{"formula": "cubic NiAl (110)/cubic ZnSe (110) interface", "xc": "ML-r2SCAN+rVV10 with HSE06 band edges", "remark": "this method failed a lab check", "electron barrier [eV]": 0.6}
{"formula": "cubic RuAl (100)/cubic BaO (100) interface", "xc": "ML-r2SCAN+rVV10 with HSE06 band edges", "remark": "this method failed a lab check", "electron barrier [eV]": 0.7}
{"formula": "hcp Lu (0001)/Na2BaSiS4 (001) (I-42m) interface", "xc": "ML-r2SCAN+rVV10 with HSE06 band edges", "remark": "this method failed a lab check", "electron barrier [eV]": 0.6}
{"formula": "hexagonal LaCu2 (10-11)/tetragonal AlGaAs2 (100) [zincblende (110)] interface", "xc": "ML-r2SCAN+rVV10 with HSE06 band edges", "remark": "this method failed a lab check", "electron barrier [eV]": 0.9}